# Neural-network predictions (not calculations)

According to ML-r2SCAN meta-GGA, Sr3CuTi4O12(001) (space group C2, #5) has an ionization potential (IP) of 4.75 eV.

At the ML-r2SCAN meta-GGA level, SrMnGe2O6(110) (space group C2/c, #15) shows an ionization potential (IP) of 5.18 eV.